Surrogate-model predictions

1. zinc-blende GaAs, pair made of a P dopant on an As site and a Te dopant on an As site (PAs–TeAs): surrogate HSE06 complex binding energy (neutral defects, energy released on pairing) 0.01 eV
2. monoclinic HfO₂ [P2₁/c, #14], pair made of a W dopant on a Hf site and a Li interstitial (W_Hf–Liᵢ): ML-estimated HSE06 complex binding energy (Fermi energy at mid-gap, energy released on pairing) -0.05 eV